Estimated by a model fitted to DFT

Q: What does estimated r2SCAN+rVV10 give for a film of FePd(101) [P4/mmm] on W(110) [Im-3m]?
A: The work of separation is 4.6 J/m².

Q: What does estimated r2SCAN+rVV10 give for a film of LuNbO<sub>4</sub>(110) [C2/c] on SnO<sub>2</sub>(110) [P4<sub>2</sub>/mnm]?
A: The work of separation is 1.2 J/m².